Neural-network predictions for possibly hypothetical materials (not simulated directly):

Calculations on Sc$_5$NCl$_8$ (C2/m, #12) with ML-r²SCAN yield a reflectance (dip in reflectance) of 12.7 %. With ML-r²SCAN, we obtain for NaBPO4F (Cc) (at 300 K) a tunnelling percent of conductivity of 11.5. Calculations on K$_2$Zn$_3$(SeO$_3$)$_4$ (C2/c, #15) (at T = 300 K) with ML-r²SCAN yield a tunnelling percent of conductivity of 48.1. Calculations on Ag2CdSiTe2Se2 (Fmm2) with ML-r²SCAN+rVV10 and r²SCAN yield a largest shear d of 10.7 pC/N. With ML-HSE06, of the electrons alone, at long wavelengths, we obtain for BaMg2(CO3)2F2 (Cmcm) a birefringence of 0.110. With ML-r²SCAN shifted to the HSE06 gap+SOC, we obtain for Rb$_4$UO$_5$ (I4/m, #87) a refractive index at 589 nm (across c) of 1.81. Calculations on Al$_6$PdPb$_3$S$_{14}$ (P4/n, #85) with ML-r²SCAN+rVV10 yield a Debye temperature of the mean phonon frequency of 456 K. Calculations on Tb$_2$Bi$_4$O$_9$ (C2, #5) with ML-r²SCAN yield a minimum lattice thermal conductivity of 0.651 W/(m K).